Formula & Theory & Remark & Schottky barrier height for electrons [eV] \\
\hline
IrO2(110)/ML GaTe contact & ML-r2SCAN+rVV10 with HSE06 band edges & this method failed a lab check & 1.35 \\
TaSe2/ML SnSe2 contact & ML-r2SCAN+rVV10 with HSE06 band edges & this method failed a lab check & 0.52 \\
Td-WTe2/ML PtTe2 contact & ML-r2SCAN+rVV10 with HSE06 band edges & this method failed a lab check & 0.82 \\
Zn(0001)/ML phosphorene contact & ML-r2SCAN+rVV10 with HSE06 band edges & this method failed a lab check & 0.35 \\
monolayer WSi2N4 on Ni(111) & ML-r2SCAN+rVV10 with HSE06 band edges & this method failed a lab check & 0.78 \\
monolayer PtS2 on As(0001) & ML-r2SCAN+rVV10 with HSE06 band edges & this method failed a lab check & 0.43 \\
HfN(100)/ML MoSSe (S side down) contact & ML-r2SCAN+rVV10 with HSE06 band edges & this method failed a lab check & 0.36 \\
Cu(100)/ML MoSe2 contact & ML-r2SCAN+rVV10 with HSE06 band edges & this method failed a lab check & 0.67 \\
monolayer phosphorene on IrTe2 & ML-r2SCAN+rVV10 with HSE06 band edges & this method failed a lab check & 1.07 \\
TaS2/ML SnSe2 contact & ML-r2SCAN+rVV10 with HSE06 band edges & this method failed a lab check & 0.92 \\
Ru(10-11)/ML phosphorene contact & ML-r2SCAN+rVV10 with HSE06 band edges & this method failed a lab check & 0.55 \\
Rh(111)/ML SnS contact & ML-r2SCAN+rVV10 with HSE06 band edges & this method failed a lab check & 0.78 \\
NbSe2/ML PtS2 contact & ML-r2SCAN+rVV10 with HSE06 band edges & this method failed a lab check & 1.40 \\
monolayer ZrSe2 on CuZn(110) & ML-r2SCAN+rVV10 with HSE06 band edges & this method failed a lab check & 0.24 \\
monolayer BiOCl on Ca2N & ML-r2SCAN+rVV10 with HSE06 band edges & this method failed a lab check & -0.35 \\
Pd(111)/ML SnS contact & ML-r2SCAN+rVV10 with HSE06 band edges & this method failed a lab check & 0.94 \\
Sb(0001)/ML phosphorene contact & ML-r2SCAN+rVV10 with HSE06 band edges & this method failed a lab check & 0.54 \\
Ta(111)/ML WSi2N4 contact & ML-r2SCAN+rVV10 with HSE06 band edges & this method failed a lab check & 0.15 \\
Au(100)/ML BiOI contact & ML-r2SCAN+rVV10 with HSE06 band edges & this method failed a lab check & -0.31 \\
Ag(110)/ML PbI2 contact & ML-r2SCAN+rVV10 with HSE06 band edges & this method failed a lab check & -0.26 \\
WSi2(110)/ML WS2 contact & ML-r2SCAN+rVV10 with HSE06 band edges & this method failed a lab check & 0.52 \\
Cu(111)/ML ZrSe2 contact & ML-r2SCAN+rVV10 with HSE06 band edges & this method failed a lab check & 0.22 \\
Os(10-10)/ML ZrSe3 contact & ML-r2SCAN+rVV10 with HSE06 band edges & this method failed a lab check & 0.19 \\
Ru(10-10)/ML ZrS3 contact & ML-r2SCAN+rVV10 with HSE06 band edges & this method failed a lab check & 0.17 \\
Ag(110)/ML GaS contact & ML-r2SCAN+rVV10 with HSE06 band edges & this method failed a lab check & 0.39 \\
monolayer SnO on Au(110) & ML-r2SCAN+rVV10 with HSE06 band edges & this method failed a lab check & 1.60 \\
Ru(10-11)/ML PtSe2 contact & ML-r2SCAN+rVV10 with HSE06 band edges & this method failed a lab check & 1.23 \\
TaSe2/ML HfSe2 contact & ML-r2SCAN+rVV10 with HSE06 band edges & this method failed a lab check & 0.77 \\
monolayer InSe on IrTe2 & ML-r2SCAN+rVV10 with HSE06 band edges & this method failed a lab check & 0.84 \\
monolayer PtSe2 on 1T-TaSe2 & ML-r2SCAN+rVV10 with HSE06 band edges & this method failed a lab check & 0.86 \\
VTe2/ML WSSe (Se side down) contact & ML-r2SCAN+rVV10 with HSE06 band edges & this method failed a lab check & 1.49 \\